A fitted model's guesses for real and hypothetical materials:

ML-r2SCAN with HSE06 band edges run on zirconium oxide in Pbcn, no. 60, V_Zr center, at the allowed chemical potentials that minimize its formation energy (remark: further charges may be stable) finished: E_f(q = 0, EF = E_VBM) = 7.16 eV